Machine-learning estimates.

When the (110) surface of Ba2RuH6 [Fm-3m] (from the bulk band edges) is calculated with ML-r²SCAN, the ionization potential is 3.9 eV.